Machine-learning estimates, not calculations

silicon, interstitial Co adjacent to one S atom in place of a host Si atom
functional: surrogate HSE06
remark: shallow levels aren't counted
transition level above valence band (+1/0): 1.01 eV